Estimates, from a fitted model

For each compound: ML-estimated hardness [GPa]; ML-estimated Debye temperature [K]; ML-estimated Young's modulus [GPa]; ML-estimated volume per atom [Å³/atom]; ML-estimated thermal conductivity [W/mK]
SiPt4C4 [#186]: 9.9, 273, 150, 13.2, 11
ZnSiS3 [#167]: 3.69, 307, 60, 19.1, 2.3
MgCoGeRh: 6.6, 400, 190, 13.3, 49
B6H: 26.1, 1174, 310, 7.7, 38
Ta0.99Re0.01: 1.22, 255, 180, 18.1, 51
Ce3In4Cu4 intermetallic: 3.91, 227, 90, 22, 9
Mn0.98Fe0.0098Co0.0002Sn0.97Sc0.04B2O6: 6.4, 570, 180, 10.1, 7.5
Hf3Ti5Ge5C3: 6.4, 448, 250, 14.6, 20
MnSb6S11: 1.05, 211, 41, 24, 1.1
nickel copper silicide (Ni0.936Cu0.104Si1.93): 10.2, 481, 160, 13.3, 36
Ir0.9Mn0.1 intermetallic: 3.41, 392, 500, 14.1, 66
Na4Li9Te2As3S9: 1.35, 272, 34, 21, 1.0
Nb6.3Hf0.7B4C4: 20.0, 647, 450, 11.1, 30
AsGeTe: 1.82, 206, 50, 27, 2.1
hafnium niobium boride (Hf0.3Nb0.7B2): 23.2, 784, 547, 9.2, 80
titanium germanide (TiGe): 8.4, 473, 200, 16.1, 7.8
CTa0.76Ti0.24: 26.0, 644, 520, 10.8, 45
tungsten telluride (W2Te): 4.11, 184, 90, 19.7, 8
ZnDyCuS3: 2.89, 285, 80, 19.7, 1.2
potassium strontium dysprosium selenide (KSrDySe3): 1.51, 224, 57, 29, 2.0
nickel fluoride (Ni3F): 2.59, 425, 170, 10.6, 51
Pt0.17Ni0.83 intermetallic: 1.41, 388, 220, 11.7, 110
vanadium cobalt boride (VCo2B4): 15.0, 833, 420, 8.0, 37
Sr3S2Br2: 1.18, 244, 53, 30, 1.9
HfNbTaTiVC4.6N0.4: 24.0, 604, 440, 11.0, 15
GeB4: 23.8, 893, 310, 9.9, 37
TbFeMo4 intermetallic: 6.6, 296, 160, 16.9, 16
barium oxide (BaO6): 1.66, 221, 28, 15.7, 1.1
rubidium selenide (Rb5Se3): 0.53, 148, 22, 38, 0.9
C3PbZn3Zr: 4.86, 324, 140, 14.4, 12
Hf2CN: 23.8, 529, 460, 12.0, 61
Co5SiB2: 11.6, 526, 250, 9.4, 16